At the ML-r2SCAN+rVV10 level, a film of fcc Au (100) on monoclinic SrNb2O6 (010), lattice match 2 (remark: this method failed a lab check) shows a work of separation of 0.71 J m-2.
According to ML-r2SCAN+rVV10, a film of cubic TaIr3 (111) on hexagonal WSe2 (0001) (remark: this method failed a lab check) has a work of separation of 1.26 J m-2.
According to ML-r2SCAN+rVV10, a film of orthorhombic BaSiO3 (001) on cubic TiNiSn (110) (remark: this method failed a lab check) has a work of separation of 1.08 J m-2.
At the ML-r2SCAN+rVV10 level, a film of L10 MnPt (110) on cubic Si (111) (remark: this method failed a lab check) shows a work of separation of 3.29 J m-2.
According to ML-r2SCAN+rVV10, a film of cubic Bi4Si3O12 (110) on cubic HfRu (110), lattice match 2 (remark: this method failed a lab check) has a work of separation of 2.68 J m-2.
At the ML-r2SCAN+rVV10 level, a film of fcc Pt (111) on kesterite Cu2ZnGeTe4 (001) (remark: this method failed a lab check) shows a work of separation of 2.20 J m-2.
According to ML-r2SCAN+rVV10, a film of cubic PbSe (100) on monoclinic BiSe2 (100) (remark: this method failed a lab check) has a work of separation of 0.57 J m-2.
At the ML-r2SCAN+rVV10 level, a film of orthorhombic Ir3Si4 (100) on cubic BAs (111)B, lattice match 2 (remark: this method failed a lab check) shows a work of separation of 2.58 J m-2.
At the ML-r2SCAN+rVV10 level, P63/mcm Y5Si3(10-10) on R-3c InF3(01-12) (remark: this method failed a lab check) shows a work of separation of 3.95 J m-2.
According to ML-r2SCAN+rVV10, a film of tetragonal CuAlSe2 (110) on cubic VN (100) (remark: this method failed a lab check) has a work of separation of 0.81 J m-2.
According to ML-r2SCAN+rVV10, a film of cubic Ir (100) on cubic IrP3 (110), lattice match 2 (remark: this method failed a lab check) has a work of separation of 3.98 J m-2.
According to ML-r2SCAN+rVV10, a film of cubic CaTe (100) on cubic YMg (110) (remark: this method failed a lab check) has a work of separation of 0.92 J m-2.
According to ML-r2SCAN+rVV10, P63/mmc Zr(0001) on Fm-3m LaBi(100) (remark: this method failed a lab check) has a work of separation of 2.01 J m-2.
According to ML-r2SCAN+rVV10, a film of tetragonal Fe2B (101) on tetragonal LaOF (100), lattice match 2 (remark: this method failed a lab check) has a work of separation of 1.28 J m-2.
According to ML-r2SCAN+rVV10, a film of SiO2 (101) [P41212] on tetragonal NbAs (101) (remark: this method failed a lab check) has a work of separation of 2.21 J m-2.
At the ML-r2SCAN+rVV10 level, a film of tetragonal ZrO2 (001) on BaS2 (100) [I4/mcm] (remark: this method failed a lab check) shows a work of separation of 0.90 J m-2.